Machine-learning estimates, not calculations

ML-predicted r2SCAN predicts that Br interstitial, q = +1 in GaSb (F-43m) (zinc-blende) has a migration barrier of 1.07 eV.
surrogate HSE06 predicts that the Co interstitial paired with a single C interstitial at nearest-neighbour distance in silicon has a binding energy (positive if they attract) (between neutral defects) of 1.56 eV.
ML-HSE06 predicts that an extra, interstitial nitrogen atom beside a carbon atom at an interstitial site in rutile GeO2 has a binding energy for E_F pinned at mid-gap of 2.66 eV.
ML-estimated HSE06 gives S interstitial with charge 0 in hafnon, HfSiO4 a migration barrier of 0.45 eV.
surrogate r2SCAN predicts that interstitial Na in the +1 charge state in ZrO2 (monoclinic) has an activation energy for migration of 2.34 eV.
ML-predicted HSE06 predicts that a nearest-neighbor pair of Nb on the Ga site and As in place of one Ga atom in zinc-blende GaAs (remark: shallow levels aren't counted) has a transition level above valence band (+1/0) of 0.79 eV.
ML-r2SCAN predicts that Cr migration by the interstitial mechanism in BN (F-43m) (zinc-blende, charge +1) has an activation energy for migration of 1.81 eV.
estimated HSE06 gives the nearest-neighbour configuration of an extra O atom between lattice sites and a single K atom replacing In in bixbyite In2O3 (Ia-3) (remark: shallow levels aren't counted) a transition level above valence band (+1/0) of 0.51 eV.
ML-HSE06 gives N on O's site next to N on O's site in rutile SnO2 a neutral-state association energy of 0.32 eV.
estimated HSE06 gives a complex of an As_Si substitution and a sodium atom at an interstitial site in α-quartz SiO2 (remark: shallow levels aren't counted) a CBM-referenced depth of ε(0/-2) of 0.59 eV.
ML-estimated HSE06 predicts that a complex of S occupying one O site and an interstitial Cr atom at nearest-neighbour separation in monoclinic HfO2 has a binding energy of the complex formed via S_O(0) + Cr_i(-1) → S_O–Cr_i(-1) of 0.62 eV.
surrogate HSE06 predicts that the first-neighbour pair formed by the Si_Zn substitutional defect and Al at a site normally held by Zn in InGaZnO4 (P2/m) (an ordered alloy) has a binding energy of the pair in charge state +3 of -0.64 eV.
ML-predicted HSE06 gives the Sb_Hf-Si_Zr pair in Hf0.5Zr0.5O2 in hafnia's polar orthorhombic form, with Hf and Zr in alternate (001) planes (remark: shallow levels aren't counted) a location of ε(+1/-1) above the valence band edge of 3.88 eV.
ML-estimated HSE06 gives the nearest-neighbour configuration of Ag on the In sublattice and C substituting for In in CuAu-I ordered InGaAs2 (an ordered alloy) a binding energy (positive if they attract) (between neutral defects) of 1.06 eV.
ML-predicted HSE06 gives the Fe-on-Al substitution with a single Si atom replacing Al as its nearest neighbour in corundum (Al2O3) (remark: shallow levels aren't counted) a transition level for +3/+2 relative to the VBM of 0.06 eV.
surrogate HSE06 predicts that a hydrogen atom at an interstitial site beside an extra, interstitial carbon atom in zinc-blende SiGe (F-43m) (an ordered alloy) (remark: shallow levels aren't counted) has a +1/0 level, VBM-referenced of 0.3 eV.
ML-predicted HSE06 predicts that Ti in place of one Mo atom beside Ga on the S site in bulk 2H-MoS2 has a charge-conserving binding energy for Ga_S(+1) + Ti_Mo(0) → Ga_S–Ti_Mo(+1) of 0.91 eV.
estimated HSE06 gives the K_i defect and the C_O substitutional defect on neighbouring sites in fluorite CeO2 (remark: shallow levels aren't counted) a +1/0 ionization level above the VBM of 2.46 eV.
ML-HSE06 gives Cd on Al's site next to Hf on La's site in rhombohedral LaAlO3 (R-3c) (remark: shallow levels aren't counted) a 0/-1 thermodynamic level (from VBM) of 4.96 eV.
surrogate HSE06 predicts that Mo on the Al sublattice immediately neighbouring the B_Al substitutional defect in wurtzite AlN (remark: shallow levels aren't counted) has a ε(0/-1) above the valence band maximum of 4.58 eV.
ML-HSE06 predicts that the Ga_C substitutional defect with the C_i defect as its nearest neighbour in C (Fd-3m) has a binding energy in the neutral charge state of 3.04 eV.
estimated HSE06 predicts that the La_Zn-P_Zn pair in cubic ZnSe (remark: shallow levels aren't counted) has a transition level above valence band (+2/0) of 1.4 eV.
ML-predicted HSE06 predicts that the complex formed by vanadium substituting for Si and Ga substituting for Si in 4H-SiC (P6$_{3}$mc) (remark: shallow levels aren't counted) has an E(2−/−) - E$_{VBM}$ of 2.56 eV.
ML-predicted HSE06 predicts that a fluorine interstitial beside tellurium substituting for nitrogen in wurtzite GaN has an energy gain upon Te_N(+1) + F_i(+1) → Te_N–F_i(+2) of 0.83 eV.
estimated r2SCAN predicts that Fe interstitial in the 0 charge state in rutile TiO2 has a migration barrier of 0.58 eV.
surrogate HSE06 gives a Sb atom occupying a La site beside Ge replacing a La atom in hexagonal La2O3 (P-3m1) a binding energy (positive if they attract) (between neutral defects) of 0.45 eV.
ML-HSE06 gives the first-neighbour pair formed by the Te_N substitutional defect and Y on the Si sublattice in orthorhombic Si2N2O (remark: shallow levels aren't counted) a transition level for +3/+2 relative to the VBM of 0.33 eV.
ML-HSE06 gives the Ti_Zn-H_i pair in zinc-blende ZnS (remark: shallow levels aren't counted) a ε(+1/0) above the valence band maximum of 2.05 eV.
surrogate HSE06 predicts that Ga on the In sublattice paired with Be occupying one In site at nearest-neighbour distance in zinc-blende InP has a E_B (neutral) of -0.06 eV.
ML-predicted HSE06 gives the nearest-neighbour pair of Ta substituting for Ga and N at a site normally held by O in β-Ga2O3 (remark: shallow levels aren't counted) a transition level above valence band (+2/+1) of 1.03 eV.
ML-predicted HSE06 gives chlorine in place of one arsenic atom paired with gallium in place of one aluminum atom in zinc-blende AlAs (remark: shallow levels aren't counted) a transition level above valence band (+2/+1) of 1.27 eV.
surrogate HSE06 predicts that Si at a site normally held by S immediately neighbouring C on the W sublattice in tungstenite (WS2) (P63/mmc) has a binding energy in the neutral charge state of 1.51 eV.